Surrogate-model predictions

Calculations on Pm-3m FeNi<sub>3</sub>(110) with a R-3 Mo<sub>3</sub>Te<sub>4</sub>(10-11) overlayer with ML-r2SCAN+rVV10 yield a work of separation of 1.84 J/m². Calculations on P6<sub>3</sub>/mmc yttrium fluorosulfide (0001) with a P6<sub>3</sub>/mmc rhenium(0001) overlayer with ML-r2SCAN+rVV10 (remark: this method failed a lab check: work of separation) yield a work of separation of 0.68 J/m². With ML-r2SCAN+rVV10, we obtain for C2/c zirconium molybdate (20-1) with a Fm-3m copper(111) overlayer (remark: this method failed a lab check: work of separation) a work of separation of 1 J/m². Calculations on Pm-3m TbMg(100) with a R-3m PdCoO<sub>2</sub>(0001) overlayer with ML-r2SCAN+rVV10 yield a work of separation of 5.78 J/m². With ML-r2SCAN+rVV10, we obtain for Pmmn CuTe(001) on Cmcm ScGe(001) a work of separation of 0.76 J/m². With ML-r2SCAN+rVV10, we obtain for a film of CuZn(110) on B-terminated rhenium diboride (0001) (rhenium diboride type) (remark: this method has passed no lab check, and failed one on pairs that react) a work of separation of 2.22 J/m². Calculations on a film of zirconium(0001) on niobium monoboride (111) (CrB type) with ML-r2SCAN+rVV10 (remark: this method has passed no lab check, and failed one on pairs that react) yield a work of separation of 4.53 J/m². Calculations on a film of lithium(110) on N-terminated tantalum nitride (10−12) (tungsten carbide structure) with ML-r2SCAN+rVV10 (remark: this method has passed no lab check, and failed one on pairs that react) yield a work of separation of 2.47 J/m².